At the ML-DD-RSH-CAM level, a vacancy on the C sublattice in C6H6NKO3S [P21/c] (remark: further charges may be stable) shows a (+1/0) donor level above the valence band of 1.35 eV.
At the ML-r2SCAN with HSE06 band edges level, a native As interstitial in AgAsO3 [Cm] (remark: further charges may be stable) shows a (+1/0) donor level above the valence band of 1.80 eV.
According to ML-HSE06, a vacancy on the F sublattice in RaHfF6 [Cmme] (remark: further charges may be stable) has a (+1/0) donor level above the valence band of 7.97 eV.
At the ML-DD-RSH-CAM level, a native La interstitial in LaAu2O4 [I41/a] (remark: further charges may be stable) shows a (+1/0) donor level above the valence band of 2.27 eV.
At the ML-r2SCAN with HSE06 band edges level, O-site F in NiGeO3 [R-3] (remark: further charges may be stable) shows a (+1/0) donor level above the valence band of 4.35 eV.
According to ML-r2SCAN with HSE06 band edges, a vacancy on the O sublattice in Li4Al3NbO8 [R3m] (remark: further charges may be stable) has a (+1/0) donor level above the valence band of 1.05 eV.
According to ML-r2SCAN with HSE06 band edges, O-site N in BGa7O12 [P-1] (remark: further charges may be stable) has a (+1/0) donor level above the valence band of 1.05 eV.
According to ML-r2SCAN with HSE06 band edges, Cl on O's site in AlAsO4 [P3121] (remark: further charges may be stable) has a (+1/0) donor level above the valence band of 3.93 eV.
According to ML-HSE06, P on Al's site in InAl3P4 [P-43m] (remark: further charges may be stable) has a (+1/0) donor level above the valence band of 1.53 eV.
According to ML-HSE06, a Cl interstitial in silicon [Fd-3m] (remark: further charges may be stable) has a (+1/0) donor level above the valence band of 0.83 eV.
At the ML-HSE06 level, a H interstitial in barium fluoride [Pnma] (remark: further charges may be stable) shows a (+1/0) donor level above the valence band of 5.88 eV.
According to ML-HSE06, a native Au interstitial in SrAu2O4 [I41/a] (remark: further charges may be stable) has a (+1/0) donor level above the valence band of 2.52 eV.